Estimated by a model fitted to DFT

* orthorhombic Ta5B6(010) on pyrochlore Bi2Ir2O7(100): ML-estimated r2SCAN+rVV10 interface separation energy 2.47 J m-2
* Pm-3m LuMg(110) on C2/c MgGeO3(110): ML-estimated r2SCAN+rVV10 (remark: this method failed a lab check: work of separation) interface separation energy 2.02 J m-2
* tetragonal TiAl3(001) on rhombohedral KLaO2(0001): ML-estimated r2SCAN+rVV10 (remark: this method failed a lab check: work of separation) interface separation energy 0.56 J m-2
* L12 PaIr3(100) on tetragonal CdSnP2(100): ML-estimated r2SCAN+rVV10 (remark: this method failed a lab check: work of separation) interface separation energy 3.44 J m-2